Estimated by a model fitted to DFT

Calculations on the C_Hf-Co_i pair in monoclinic HfO2 (P21/c) with estimated HSE06 (remark: shallow levels aren't counted) yield a transition level above valence band (+1/0) of 3.63 eV.